Estimates for ideal, clean interfaces

ML-r²SCAN+rVV10 gives cubic CoSi₂(110) grown on hexagonal GaN(11-20) (remark: this method failed a lab check: work of separation) a separation work of 2.28 J m-2.

ML-r²SCAN+rVV10 gives hexagonal WC(11-20) grown on rhombohedral NaNO₃(10-11) (remark: this method failed a lab check: work of separation) a separation work of 0.86 J m-2.

ML-r²SCAN+rVV10 gives antifluorite Ir₂P(100) grown on cubic K₂Pt(110) (remark: this method failed a lab check: work of separation) a separation work of 1.67 J m-2.

ML-r²SCAN+rVV10 gives the interface between Au(001) and CdF₂(111) (remark: this method failed a lab check: a work of adhesion's change between two substrates) an ideal work of separation (W_sep) of 0.63 J m-2.

ML-r²SCAN+rVV10 predicts that the interface between Ga(010) and Ta₂O₅(110) (remark: this method failed a lab check: a work of adhesion's change between two substrates) has an ideal work of separation (W_sep) of 0.91 J m-2.

ML-r²SCAN+rVV10 gives face-centered cubic Pt(111) grown on monoclinic Al₂O₃(100) (remark: this method failed a lab check: work of separation) a separation work of 0.73 J m-2.

ML-r²SCAN+rVV10 gives B1 TbTe(100) grown on orthorhombic TcP₃(100) (remark: this method failed a lab check: work of separation) a separation work of 1.39 J m-2.

ML-r²SCAN+rVV10 gives rhombohedral B(01-12) grown on orthorhombic MgSiN₂(010) a separation work of 3.86 J m-2.

ML-r²SCAN+rVV10 gives Fm-3m K2Se(110) on Pnma GeSe(001) a separation work of 0.52 J m-2.

ML-r²SCAN+rVV10 predicts that Fm-3m YP(100) on Pnnm PtGe2(110) has a separation work of 1.16 J m-2.

ML-r²SCAN+rVV10 predicts that monoclinic Pt₃Si(110) grown on face-centered cubic Pd(111) has a separation work of 3.81 J m-2.

ML-r²SCAN+rVV10 predicts that orthorhombic YGe(001) grown on hexagonal Mg(0001) has a separation work of 1.39 J m-2.